Source of all values: a machine-learned model estimating the named method's output, not calculations or measurements. Some random noise has been added.

Question: For La(111) on Hf-ended HfB2(0001) (aluminium diboride structure) with 10.5 atoms of C per square nanometre between them (remark: not checked against measurements), what is the work of separation after relaxation in ML-estimated r2SCAN? Answer: 3.84 J/m².
The entry for a defect pair in monoclinic ZrO2 with the C_O substitutional defect next to Sb substituting for O (remark: all defects neutral) records the ML-estimated HSE06 pairwise binding energy as about 2.14 eV.
ML-estimated HSE06 attachment energy (one extra neutral interstitial joining a neutral cluster, positive if bound) for Ge (Fd-3m) containing a single vanadium interstitial attached to a vacancy whose nearest neighbours include four Mg: about 2.3 eV.
Turning to the Zn-on-Hf substitution directly beside the Ge-on-Hf substitution in Hf0.5Zr0.5O2 in hafnia's polar orthorhombic form, with Hf and Zr in alternate (001) planes, the ML-estimated HSE06 neutral-pair binding energy amounts to 0.2 eV.
With the ML-estimated r2SCAN+rVV10 functional, the relaxed separation energy per unit area for a film of Ir(111) on B-ended TiB2(0001) (aluminium diboride structure) with Mn at 5.4 atoms per nm² at the interface (remark: this method has passed no lab check, and failed one on pairs that react) works out to 4.1 J/m2.
With ML-estimated r2SCAN, the segregation energy per atom (most stable interface position minus a position inside the semiconductor) for As on a host lattice site at the Ge(110) face beneath a layer of Pt (remark: an idealized interface) is -1.1 eV.
This section concerns Fe occupying one Si site as a nearest neighbour of an interstitial Zn atom in Si (remark: all defects neutral), whose pair binding energy in ML-estimated HSE06 is 3.09 eV.
If you need the relaxed work of separation for the Rh(001)/delafossite-type PdCoO2(01-12) interface after the addition of 0.83 ML of S (remark: not checked against measurements), ML-estimated r2SCAN gives about 0.58 J/m2.
Within ML-estimated HSE06, the pair binding strength (energy by which the neutral pair lies below its separate neutral constituents) for one Fe atom in place of a host Mg atom directly beside the S-on-O substitution in rock-salt MgO comes to about 0.4 eV.
We consider substitutional S on the Si site sitting between the Gd3Si5 film and the SiGe(001) surface (remark: an idealized interface), for which the ML-estimated r2SCAN segregation energy (dopant energy at the best interface site minus that inside the semiconductor) is -4.6 eV.
Evaluating the neutral-pair binding energy for Si at a site normally held by Se in the first coordination shell of an extra C atom between lattice sites in WSe2 (P63/mmc) with ML-estimated HSE06 gives 2.32 eV.
For the defect-pair binding energy for a vacancy left by a missing W atom with an extra Mo atom between lattice sites as its nearest neighbour in bulk 2H-WSe2 (remark: all defects neutral), the ML-estimated HSE06 value is 6.43 eV.
According to ML-estimated HSE06, the binding energy (separated minus paired, all defects neutral) for a pair of adjacent defects in SiGe (F-43m) comprising the Cr_Ge substitutional defect and an interstitial Cr atom equals 2.4 eV.
If ML-estimated r2SCAN is used for the Mo interstitial sitting between the V3Pd film and the Si(110) surface (remark: an idealized interface), the resulting interface segregation energy (lowest-energy interface site minus semiconductor bulk site) is -3.0 eV.
In this work, the best-site segregation energy (interface minus semiconductor interior) for substitutional Zn sitting between the CoSi film and the SiGe(110) surface (remark: an idealized interface) at the ML-estimated r2SCAN level is -0.87 eV.
This section concerns one Ta atom in place of a host Si atom and a single Mn atom replacing Ge in adjacent positions in the SiGe lattice, whose binding energy (neutral pair relative to its separate neutral parts, positive if bound) in ML-estimated HSE06 is 2.8 eV.
For the relaxed adhesion energy (work per area to split the interface, minimized over which surface keeps the impurity) of Au(001)/IrO2(100) (rutile structure) with 0.60 ML of Si between film and substrate (remark: not checked against measurements), ML-estimated r2SCAN yields about 0.6 J/m².
